Estimates, from a fitted model

# ML-estimated transverse sound speed [km/s]; ML-estimated thermal conductivity [W/(cm K)]; ML-estimated incompressibility [gigapascals]; ML-estimated volume per atom [Å³/atom]
LuNi0.87Rh0.13Sb | 2.5, 0.028, 110, 20.2
ZnS0.4O0.6 | 2.8, 0.11, 110, 14.86
Sn2TmS | 1.9, 0.19, 68, 24.3
K8Zn15.9Cu2.1Sb28 | 1.9, 0.015, 38, 28.4
Ba3Cr2(NiO4)3 | 2.6, 0.023, 75, 13.88
LaMo6Se8 | 2.3, 0.014, 73, 20.8
Mg0.1Be0.9 | 7.6, 0.8, 100, 9.39
Cs4Al2HgSe6S8 | 1.5, 0.0045, 16, 30.6
ErMgCo2P2 | 3.3, 0.10, 130, 14.85
Hf2Co3Cu3As10 | 2.7, 0.044, 110, 16.32
Ba2.04S2.1O0.9 | 2.0, 0.011, 43, 26.6
Zr0.85Hf0.15 | 2.3, 0.18, 90, 23.1
LaAgSe2 | 1.9, 0.009, 56, 25.7
Ba0.92Ni4Sn4.88Sb7.12 | 2.4, 0.15, 80, 23.3
CdAg2I4 | 1.0, 0.0033, 13, 36.6
Co0.4LuNi0.6Sb | 2.4, 0.029, 100, 20.0
Er2Ca3K9As7 [P-6] | 2.1, 0.010, 27, 31.6
RbSb6Se7 | 1.6, 0.0061, 27, 29.5
Ba0.96Sr0.04O [Fm-3m] | 2.5, 0.016, 74, 21.2
Cs2NdBr5 | 1.3, 0.0043, 14, 38.4
Co2MgSn0.26Sb0.74 | 3.0, 0.21, 130, 14.58
BaLaBO4 | 2.6, 0.020, 90, 14.54
Eu2S12Si7 | 2.6, 0.017, 39, 22.0
KY3Pb3O8 | 2.2, 0.018, 65, 17.00